Estimated by a model fitted to DFT

formula & symmetry & case & functional & result \\
\hline
baddeleyite-type HfO2 & - & interstitial C atom paired with one Ta atom in place of a host Hf atom at nearest-neighbour distance & surrogate HSE06 & energy gain upon Ta_Hf(-1) + C_i(-2) → Ta_Hf–C_i(-3) 0.58 eV \\
α-BeO & - & Mg on Be's site next to interstitial Na & ML-HSE06 & binding energy (positive if they attract) (Mg_Be(0) + Na_i(-1) → Mg_Be–Na_i(-1)) 1.67 eV \\
wurtzite GaN & P63mc & Be on Ga's site next to interstitial Ga & ML-HSE06 & binding energy of the neutral pair 5.09 eV \\
rutile TiO2 & - & F on O's site next to interstitial Mn & estimated HSE06 & neutral complex dissociation energy 0.11 eV \\
2H-MoS2 & P63/mmc & La on the Mo site next to Zn at a Mo site & surrogate HSE06 & binding energy (positive if they attract) (between neutral defects) 1.3 eV \\
diamond cubic Si & - & C on the Si sublattice as a nearest neighbour of interstitial Co & ML-estimated HSE06 & binding energy (positive if they attract) (C_Si(0) + Co_i(+1) → C_Si–Co_i(+1)) -0.11 eV \\
bulk hexagonal BN & - & first-neighbour pair formed by Ba at a site normally held by B and Mn at a site normally held by B & ML-HSE06 & charge-conserving binding energy for Ba_B(0) + Mn_B(0) → Ba_B–Mn_B(0) 1.54 eV \\
θ-Al2O3 & - & vacancy of Al next to interstitial O & ML-HSE06 & charge-neutral pair binding energy 2.69 eV \\
tungstenite (WS2) & P63/mmc & Sn_W-V_S pair & ML-predicted HSE06 & binding energy (positive if they attract) (Sn_W(-1) + v_S(0) → Sn_W–v_S(-1)) 0.78 eV \\
germanium & - & C substituting for Ge next to a Na atom at an interstitial site & estimated HSE06 & binding energy associated with C_Ge(0) + Na_i(+1) → C_Ge–Na_i(+1) -0.13 eV \\
quartz (SiO2) & P3221 & Sr on Si's site next to interstitial F & ML-estimated HSE06 & binding energy (positive if they attract) (Fermi level at the conduction band's bottom) -0.62 eV \\
cubic In2O3 & - & Sb on In's site next to interstitial O & ML-estimated HSE06 & charge-conserving binding energy for Sb_In(+2) + O_i(-2) → Sb_In–O_i(0) 1.92 eV \\
CuAu-I ordered InGaAs2 & P-4m2 & 1NN complex of substitutional W on the Ga site with substitutional C on the As site, an ordered alloy & estimated HSE06 & charge-conserving binding energy for C_As(-1) + W_Ga(+1) → C_As–W_Ga(0) 0.44 eV \\
hexagonal La2O3 & - & P_La substitutional defect and the La vacancy side by side & ML-estimated HSE06 & energy released by the reaction P_La(0) + v_La(-3) → P_La–v_La(-3) 0.51 eV \\
Hf0.5Zr0.5O2 in hafnia's polar orthorhombic form, with Hf and Zr in alternate (001) planes & - & nearest-neighbor pair of a N interstitial and Al at a Zr site & estimated HSE06 & binding energy when E_F lies at the conduction band's bottom 0.13 eV \\
zinc-blende GaAs & F-43m & single Mn interstitial adjacent to Be substituting for Ga & ML-HSE06 & binding energy (positive if they attract) (Be_Ga(-1) + Mn_i(+1) → Be_Ga–Mn_i(0)) 0.59 eV \\